# Predictions of a model fitted to DFT for known or invented materials (not simulated directly)

With ML-r²SCAN+rVV10 with HSE06 band edges, we obtain for the TiO2(001) (brookite structure)/Pd(111) interface an n-SBH of 1.07 eV. Calculations on amorphous Sn82Hf13In5 oxide with ML-r²SCAN+rVV10 (remark: a learned potential made the glass) yield a dens. of 6.96 g/cm3.